Q: What does an ML model of an optimally tuned hybrid with spin-orbit coupling give for Bi6SbAsS12 (I-4)?
A: The estimated band-gap energy is 1.26 eV.

Task: estimate the ML-DFT-HSE06 result for AgScSe2 (I41/amd).
Answer: estimated band-gap energy 1.00 eV

Task: estimate the ML-DFT-HSE06 result for Ba3Zn2Ga2Sb4 (P-3m1).
Answer: estimated band-gap energy 0.00 eV

Q: What does ML-HSEsol give for Rb2PbI4 (Pbam)?
A: The estimated band-gap energy is 3.38 eV.

Task: estimate the ML-DFT-HSE06 result for FrLiCe2Zr9O7 (P4/mmm).
Answer: estimated band-gap energy 0.00 eV

Q: What does ML-DFT-HSE06 give for NH4CH2NS2 (Pca21)?
A: The estimated band-gap energy is 3.75 eV.

Task: estimate the ML-DFT-HSE06 result for K5Cr10Ni4As6S20 (P-3m1).
Answer: estimated band-gap energy 0.29 eV

Q: What does ML-DFT-HSE06 give for Sr2PaN3 (C2/m)?
A: The estimated band-gap energy is 2.32 eV.

Q: What does ML-DFT-HSE06 give for TlPH2Se2 (P1)?
A: The estimated band-gap energy is 2.34 eV.

Q: What does ML-DD-r2SCANH with spin-orbit coupling give for CeGdO2S (P3m1)?
A: The estimated band-gap energy is 2.66 eV.

Task: estimate the ML-DFT-HSE06 result for KInSb4 (Pnma).
Answer: estimated band-gap energy 0.69 eV

Q: What does ML-DFT-HSE06 give for YSiGaO5 (P31)?
A: The estimated band-gap energy is 5.86 eV.

Q: What does ML-DFT-HSE06 give for SrRh3O(PO4)3 (P21/m)?
A: The estimated band-gap energy is 2.84 eV.

Q: What does ML-DFT-HSE06 give for ordered Li2Mg0.75Cd0.25SiS4 (P21/c)?
A: The estimated band-gap energy is 4.28 eV.

Q: What does ML-DFT-HSE06 give for Mn3F10 (P1)?
A: The estimated band-gap energy is 2.14 eV.

Task: estimate the ML-DFT-HSE06 result for Ga2Si3Se2I14 (Immm).
Answer: estimated band-gap energy 2.61 eV